Machine-learning estimates, not calculations

crystal & system & method & migration barrier [eV] \\
\hline
InP & diffusion of interstitial Ni, q=0 & ML-predicted hybrid DFT (HSE06) & 0.67 \\
3C-SiC & vacancy-mediated vanadium diffusion on the Si sublattice, q=-1 & ML-DFT (r2SCAN) & 4.46 \\
corundum Al2O3 & V(O)-mediated Br(O) diffusion, q=-1 & ML-predicted hybrid DFT (HSE06) & 5.07 \\